These calculated values have been blurred a little, so none is exact

Task: estimate the approximate r2SCAN result for Ga_{i} diffusion in rhombohedral FOY (R-3m) (3+ charge state) (remark: In r2SCAN a form with the displaced host atom further from the guest, or the host further rearranged, lies up to 0.4 eV below the lowest compact form; In r2SCAN the search met a form with two or more host atoms on other elements' sites, 2.1 eV under the path's top).
Answer: migration energy for two-dimensional diffusion in the (0 0 1) plane 1.61 eV

Task: estimate the approximate HSE06 result for an oxygen–vacancy defect pair (O_{i}–Vac_{Si}) in diamond cubic Si.
Answer: ε(+1/0) − Ev -0.43 eV

Task: estimate the approximate HSE06 result for an oxygen–boron defect pair (O_{i}–B_{Ge}) in zinc-blende GeSi (long-range-ordered alloy).
Answer: complex binding energy (> 0 is attractive) for Fermi level in the middle of the gap 0.77 eV

Task: estimate the approximate HSE06 result for a strontium–fluorine defect pair (SrHf–FO) in HfO4Zr (Pc) (long-range-ordered alloy).
Answer: complex binding energy (> 0 is attractive) for (F_{O}–Sr_{Hf})′ from F_{O}• + Sr_{Hf}′′ 0.84 eV

Q: What does approximate HSE06 give for an indium–fluorine defect pair (InGa–FO) in monoclinic Ga2O3?
A: The complex binding energy (> 0 is attractive) for neutral defects is 0.12 eV.

Task: estimate the approximate HSE06 result for an oxygen–aluminum defect pair (OC–AlC) in cubic diamond (C) (remark: Al_C–O_C(-3) may not be converged; at or just beyond a band edge in HSE06).
Answer: ε(−2/−3) − Ev 5.21 eV

Task: estimate the approximate HSE06 result for an oxygen–hafnium defect pair (O_{i}–Hf_{Al}) in corundum (Al2O3).
Answer: complex binding energy (> 0 is attractive) for (Hf_{Al}–O_{i})• from Hf_{Al}• + O_{i}× 0.92 eV

Task: estimate the approximate HSE06 result for a vacancy–beryllium defect pair (VGa–BeGa) in zinc-blende GaSb (F-43m) (remark: at or just beyond a band edge in HSE06).
Answer: ε(−3/−4) − Ev 1.14 eV

Task: estimate the approximate HSE06 result for a hydrogen–vacancy defect pair (H_{i}–Vac_{Si}) in sinoite (N2OSi2) (remark: v_Si–H_i(-3) may not be converged).
Answer: ε(−2/−3) − Ev 2.84 eV

Task: estimate the approximate HSE06 result for a tin–lanthanum defect pair (SnHf–LaHf) in monoclinic HfO2.
Answer: complex binding energy (> 0 is attractive) for neutral defects 0.55 eV

Q: What does approximate HSE06 give for a germanium–gallium defect pair (GeSi–GaSi) in α-quartz O2Si (P3_221)?
A: The complex binding energy (> 0 is attractive) for (Ga_{Si}–Ge_{Si})′ from Ga_{Si}′ + Ge_{Si}× is 0.02 eV.

Task: estimate the approximate HSE06 result for a germanium–carbon defect pair (GeZr–CO) in monoclinic O2Zr.
Answer: complex binding energy (> 0 is attractive) for neutral defects 1.6 eV

Q: What does approximate HSE06 give for a vacancy–arsenic defect pair (VSi–AsSi) in 4H-CSi (remark: As_Si–v_Si(+1) can rearrange into a lower defect; As_Si–v_Si(0) can rearrange into a lower defect; As_Si–v_Si can rearrange into a lower defect)?
A: The ε(+1/0) − Ev is 0.77 eV.

Task: estimate the approximate HSE06 result for a manganese–boron defect pair (MnGa–BGa) in hexagonal GaN.
Answer: complex binding energy (> 0 is attractive) for (B_{Ga}–Mn_{Ga})• from B_{Ga}× + Mn_{Ga}• 0.54 eV

Task: estimate the approximate HSE06 result for W_{i} diffusion in bixbyite O3Sc2 (Ia-3) (2+ charge state, unpaired electrons: 2).
Answer: E_mig for 3D diffusion 2.86 eV

Task: estimate the approximate r2SCAN result for Hf migration by the interstitial mechanism in GeO2 (P3121) (α-quartz, charge +4).
Answer: migration energy barrier along the [0 0 1] direction 1.22 eV